Output of a DFT surrogate for real and hypothetical materials

ML-r²SCAN+rVV10 run on Pd1 Pt3 Te8 (C2/m) finished: position of the lowest plasmon resonance = 18.8 eV
ML-r²SCAN run on Hg2 Ru5 Ta1 Y2 (P4/mbm) finished: position of the lowest plasmon resonance = 12.4 eV
ML-r²SCAN run on Ta2SiAl3 (R-3m) finished: position of the lowest plasmon resonance = 19.7 eV
ML-r²SCAN run on ZrTiAlRh5 (P-4m2) finished: position of the lowest plasmon resonance = 14.0 eV